C16H14P4O4 (R3m) | ML-r²SCAN + SOC | spin-splitting coefficient α for conduction electrons: 0.0139 eV Å
KNa₄AgGe₂Se₇ (P-1) | ML-r²SCAN+rVV10 | Ranganathan–Ostoja-Starzewski anisotropy index: 0.75